# Neural-network predictions (not first-principles results)

ML-DFT (r2SCAN) run on ZnCa3O4 (Cm, monoclinic), neutral Zn vacancy, Zn-rich finished: formation energy = 5.62 eV
ML-DFT (r2SCAN) run on Ta4Ce12Si16Ge (P-1, triclinic), neutral Si vacancy, Si-rich finished: formation energy = 1.61 eV
ML-DFT (r2SCAN) run on Ta3In (P4/mmm), neutral Ta vacancy, Ta-rich finished: formation energy = 2.22 eV
ML-DFT (r2SCAN) run on TaTi2GaO8 (P2/c, monoclinic), neutral O vacancy, O-rich finished: formation energy = 5.39 eV
ML-DFT (r2SCAN) run on PdZnO2 (Pmna, orthorhombic), neutral Zn vacancy, Zn-rich finished: formation energy = 4.14 eV
ML-DFT (r2SCAN) run on Pr2C3O9 (I2_13, cubic), neutral C vacancy, C-rich finished: formation energy = 6.41 eV
ML-DFT (r2SCAN) run on Ti7Eu2N11 (C2/m, monoclinic), neutral N vacancy, N-rich finished: formation energy = 0.59 eV
ML-DFT (r2SCAN) run on AcK3Sb2O6 (P-3m1, trigonal), neutral O vacancy, O-rich finished: formation energy = 4.20 eV
ML-r2SCAN+rVV10 run on Rh5Sb5Se2 (C2/m), neutral Se vacancy, Se-rich finished: formation energy = 2.29 eV
ML-DFT (r2SCAN) run on Nd3Re3B8N2 (R-3m), neutral B vacancy, B-rich finished: formation energy = 1.79 eV
ML-DFT (r2SCAN) run on Mg7Sn5Ba (Imm2, orthorhombic), neutral Mg vacancy, Mg-rich finished: formation energy = 0.53 eV
ML-DFT (r2SCAN) run on Sm2HoYP4 (P2/m), neutral Y vacancy, Y-rich finished: formation energy = 7.65 eV
ML-DFT (r2SCAN) run on ZnCdAsCl (Pna2_1, orthorhombic), neutral Cl vacancy, Cl-rich finished: formation energy = 3.23 eV
ML-r2SCAN+rVV10 run on In2AgSbSe2 (I-4m2, tetragonal), neutral Se vacancy, Se-rich finished: formation energy = 2.38 eV
ML-DFT (r2SCAN) run on AlBaS4 (I4/mmm, tetragonal), neutral Ba vacancy, Ba-rich finished: formation energy = 7.37 eV
ML-r2SCAN+rVV10 run on NaF (Fm-3m), neutral Na vacancy, Na-rich finished: formation energy = 7.33 eV